Crystal  Method  Remark  Electron barrier from the first layer into the second [eV]
interface of InAs with ZnxMg1−xSe (x = 0.625), coherently strained to (001)-oriented InP  ML-HSE06+SOC  this method failed a lab check  0.93
In0.0625Ga0.9375N/In0.375Ga0.625N on GaN(0001)  ML-HSE06+SOC  this method failed a lab check  -0.78